A fitted model's guesses:

Crystal	Symmetry	Case	Functional	Remark	Result
CdZn4Te4Se	Imm2	Li dopant on a Cd site (LiCd)	ML-DD-RSH-CAM	further charges may be stable	transition level above valence band (0/-1) 0.04 eV
V2CS2	R-3m	-	ML-r2SCAN+rVV10	without LO-TO splitting	top optical phonon 679 cm-1
CuSn	P6_3/mmc	(10-10) surface	ML-RPBE	-	adsorption energy of N by RPBE 1.60 eV
ScNiSi/SiGe(100) stack	-	-	ML-r2SCAN meta-GGA	-	interface energy 0.79 J/m²
amorphous Ge17Se45Te38	-	-	ML-r2SCAN+rVV10	a learned potential made the glass	density 4.84 g/cm³
Ir2CuB2	C2	-	ML-r2SCAN meta-GGA	-	phonon-limited resistivity at 300 K 30.8 μΩ cm
Sr8Li16Zn3Cd3Cu2P16	Pm	-	ML-r2SCAN meta-GGA	-	bulk modulus 55 GPa
NiAl(110) on top of ZrN(110) (rock salt type)	-	-	ML-r2SCAN+rVV10	this method failed a lab check	work of separation 2.90 J/m²